Calculated results with some random noise added

| formula | system | theory | remark | neutral-state association energy [eV] |
|---|---|---|---|---|
| polar orthorhombic HfO2 | nearest-neighbor pair of Ta replacing a Hf atom and Mg replacing a Hf atom | approximate HSE06 | the host may rearrange around Mg_Hf(0) | 3.77 |